Formula; Symmetry; Case; Functional; Remark; Result
MgHgZn2Se4; I-42m; Li on Mg's site; ML-HSE06; further charges may be stable; E(0/-1) - E_VBM 0.2 eV
Na3LiV4Mo4O24; Cm, no. 8; -; ML-r²SCAN; -; electron effective mass 6 m₀
Tb2YIn2Sb4Pt3; P4/nmm, no. 129; -; ML-r²SCAN; -; heat of formation -1.0 eV/atom
Pt4Bi3Sb5; P1; -; ML-r²SCAN; -; G 54 GPa
Ca2Be19N14; P1, no. 1; v_Be; ML-r2SCAN with HSE06 band edges; further charges may be stable; E(0/-1) - E_VBM 0.6 eV
Sc3Mn on a-SiO2; -; -; ML-r²SCAN; a learned potential made the glass; W_sep (unrelaxed) 3.5 J/m2
La0.5Y0.5Al0.5Ga0.5O3–LaScxY1−xO3 (x = 0.25) heterointerface, pseudomorphic on Y0.5Bi0.5ScO3(001); -; -; an ML model of a dielectric-dependent hybrid + SOC; this method failed a lab check; valence band offset ΔE_v (positive if lower in the second layer) -0.1 eV
Se5GeAs4; I4/m, no. 87; -; ML-r2SCAN+rVV10; -; bare plasma frequency ω_pl 3.9 eV